trigonal Ni₂In₃(101̄0) deposited on orthorhombic Ba₂ZnSb₂(010) by ML-r2SCAN+rVV10 with HSE06 band edges (remark: this method failed a lab check) -> n-SBH 0.26 eV
orthorhombic PtSi(100) deposited on cubic MgAl₂O₄(100), lattice match 2 by ML-r2SCAN+rVV10 with HSE06 band edges (remark: this method failed a lab check) -> n-SBH 3.21 eV
α-Ga(100) deposited on scheelite HfGeO₄(001) by ML-r2SCAN+rVV10 with HSE06 band edges (remark: this method failed a lab check) -> n-SBH 1.30 eV
I4/mcm CuAl2(110) on I41/amd ThSiO4(100) by ML-r2SCAN+rVV10 with HSE06 band edges (remark: this method failed a lab check) -> n-SBH 1.86 eV
fcc Cu(111) deposited on monoclinic Cu₂SiS₃(010) by ML-r2SCAN+rVV10 with HSE06 band edges (remark: this method failed a lab check) -> n-SBH 1.45 eV
B2 NdCd(111) deposited on tetragonal AlInP₂(100) [zincblende (110)] by ML-r2SCAN+rVV10 with HSE06 band edges (remark: this method failed a lab check; 4f levels left out) -> n-SBH 0.96 eV
face-centered cubic Al(100) deposited on monoclinic LaTaO₄(100) by ML-r2SCAN+rVV10 with HSE06 band edges (remark: this method failed a lab check) -> n-SBH 0.35 eV
hexagonal PdTe(101̄0) deposited on rhombohedral NaHoS₂(101̄4) by ML-r2SCAN+rVV10 with HSE06 band edges (remark: this method failed a lab check; 4f levels left out) -> n-SBH 1.91 eV
tetragonal TiAl₃(001) deposited on cubic ZnSe(100) by ML-r2SCAN+rVV10 with HSE06 band edges (remark: this method failed a lab check) -> n-SBH 1.25 eV
tetragonal NbAs(101) deposited on cubic BP(111)B by ML-r2SCAN+rVV10 with HSE06 band edges (remark: this method failed a lab check) -> n-SBH 1.07 eV
C2/m CuAl(001) on Fm-3m NiO(100) by ML-r2SCAN+rVV10 with HSE06 band edges (remark: this method failed a lab check) -> n-SBH 2.15 eV
hexagonal Cr₂AlC(0001) deposited on cubic SrF₂(110) by ML-r2SCAN+rVV10 with HSE06 band edges (remark: this method failed a lab check) -> n-SBH 2.53 eV
C2/c Ta6S(10-1) on P-421m AgYTe2(001) by ML-r2SCAN+rVV10 with HSE06 band edges (remark: this method failed a lab check) -> n-SBH 0.43 eV
cubic LaMg(111) deposited on rhombohedral Te₄O₉(0001) by ML-r2SCAN+rVV10 with HSE06 band edges (remark: this method failed a lab check) -> n-SBH 0.21 eV
rhombohedral Ti₈C₅(0001) deposited on rhombohedral Y₆WO₁₂(101̄1) by ML-r2SCAN+rVV10 with HSE06 band edges (remark: this method failed a lab check) -> n-SBH 0.31 eV
cubic Laves phase LuIr₂(100) deposited on monoclinic Ta₂O₅(100) by ML-r2SCAN+rVV10 with HSE06 band edges (remark: this method failed a lab check) -> n-SBH 0.65 eV
Pm-3m PrHg(110) on Pmn21 Ag3AsS4(010) by ML-r2SCAN+rVV10 with HSE06 band edges (remark: this method failed a lab check; 4f levels left out) -> n-SBH 0.39 eV
cubic NdSe(100) deposited on rhombohedral InGaZnO₄(112̄0) by ML-r2SCAN+rVV10 with HSE06 band edges (remark: this method failed a lab check; 4f levels left out) -> n-SBH -0.26 eV
α-Co₂Si(100) deposited on tetragonal Cu₂CdGeSe₄(103) by ML-r2SCAN+rVV10 with HSE06 band edges (remark: this method failed a lab check) -> n-SBH 0.20 eV
hexagonal VB₂(101̄1) deposited on trigonal SiO₂(011̄1), lattice match 2 by ML-r2SCAN+rVV10 with HSE06 band edges (remark: this method failed a lab check) -> n-SBH 3.54 eV
α-Tl(101̄0) deposited on half-Heusler YPtSb(110) by ML-r2SCAN+rVV10 with HSE06 band edges (remark: this method failed a lab check) -> n-SBH 0.74 eV
P6422 TaSi2(10-10) on P31c Si3N4(10-10) by ML-r2SCAN+rVV10 with HSE06 band edges (remark: this method failed a lab check) -> n-SBH 3.76 eV
orthorhombic Ni₂Si(101) deposited on hexagonal BN(0001) by ML-r2SCAN+rVV10 with HSE06 band edges (remark: this method failed a lab check) -> n-SBH 2.87 eV
body-centered cubic Nb(110) deposited on orthorhombic Si₂N₂O(010) by ML-r2SCAN+rVV10 with HSE06 band edges (remark: this method failed a lab check) -> n-SBH 3.56 eV